Surrogate-model predictions

ML-estimated r2SCAN+rVV10 gives ferroelectric orthorhombic ZrO2 (100) on a K3OI (100) substrate a work of separation of 2.03 J m-2.
ML-estimated r2SCAN+rVV10 predicts that CaCN2 (01-12) on a Cu2CdSnS4 (001) substrate has a work of separation of 0.55 J m-2.
ML-estimated r2SCAN+rVV10 predicts that NbSe2 (0001) on a TiSi2 (111) [Fddd] substrate has a work of separation of 0.76 J m-2.
ML-estimated r2SCAN+rVV10 predicts that NbAs (001) on an YRh2 (111) substrate has a work of separation of 3.31 J m-2.